ML-r²SCAN and r²SCAN+rVV10 predicts that ordered Ba₀.₅Ca₀.₅Se in P6₃/mmc, No. 194 has an electronic contribution to the dielectric constant of 5.03.
ML-hybrid DFT (HSE06) predicts that BaMgSn2Se6 in P1 has an estimated bandgap energy of 2.35 eV.
ML-DFT (PBEsol) gives La₁₂Mg₁₁Al₁₁Ag₂Ru in Cmmm, No. 65 a room-temperature resistivity of 136 μΩ-cm.
ML-DFT (r2SCAN) predicts that the manganese beryllium phosphide MnBeP₇ in P1, No. 1 has an electronic contribution to the dielectric constant of 16.3.